| formula | symmetry | system | method | result |
|---|---|---|---|---|
| (1 0 0) cubic VCrCo2 surface | Fm-3m | - | ML-RPBE | adsorption energy of atomic oxygen at the GGA-RPBE level -1.76 eV |
| Ta7Co2B6Pd | C2 | (101) surface | ML-RPBE | adsorption energy of atomic nitrogen at the GGA-RPBE level -1.87 eV |
| (0001) hexagonal CaCo5 surface | P6/mmm | - | ML-RPBE | adsorption energy of atomic hydrogen at the GGA-RPBE level -0.50 eV |
| (3 0 1) tetragonal Zn2Te surface | I4/mcm | - | ML-RPBE | adsorption energy of atomic oxygen at the GGA-RPBE level 0.62 eV |
| (1 1 0) orthorhombic PtAlSi surface | Cmce | - | an ML model of the study of adsorption in HSE06 (starting from r2SCAN's structures) | HSE06 adsorption energy of H -0.50 eV |
| Mn(ICN)2 | C2/m | (001) surface | ML-RPBE | E_ads of COOH (RPBE) 0.79 eV |
| Pb2Ac2O7 | Fd-3m | (100) surface | ML-RPBE | adsorption energy of atomic hydrogen at the GGA-RPBE level -1.63 eV |
| Al2Cr3Ir3Au4 | Amm2 | (210) surface | an ML model of the study of adsorption in HSE06+D4 (starting from r2SCAN's structures) | HSE06+D4 adsorption energy of hydrogen -0.83 eV |
| (1 1 0) orthorhombic Dy4Ni3Ir surface | Pmm2 | - | ML-RPBE | adsorption energy of atomic oxygen at the GGA-RPBE level -1.86 eV |
| (1 0 -1) monoclinic ordered Ba0.5Ca0.5O2 surface | C2 | - | ML-r²SCAN | hydrogen adsorption energy calculated with the r²SCAN functional -0.10 eV |
| CuNbTe2 | P21/m | (100) surface | an ML model of the study of adsorption in HSE06 (starting from r2SCAN's structures) | HSE06 adsorption energy of H 0.14 eV |
| (1 1 0) cubic Ca7Mn4Ga7Fe5Sn14 surface | P-43m | - | ML-r²SCAN | DFT-r2SCAN OH adsorption energy -1.60 eV |
| Mo3Ca2 | P4/mbm | (201) surface | an ML model of the study of adsorption in HSE06 (starting from r2SCAN's structures) | ΔE_ads(CO) at the HSE06 level -2.13 eV |
| (1 5 0) orthorhombic TiCoGa2 surface | Cmcm | - | ML-RPBE | adsorption energy of atomic oxygen at the GGA-RPBE level -1.38 eV |
| (1 1 0) tetragonal Hf4VRu5 surface | P4/mmm | - | ML-r²SCAN | fluorine adsorption energy calculated with the r²SCAN functional -2.30 eV |
| (0001) rhombohedral ordered Ba0.75Ca0.25Pd2 surface | R3m | - | ML-r²SCAN | DFT-r2SCAN NH3 adsorption energy -0.91 eV |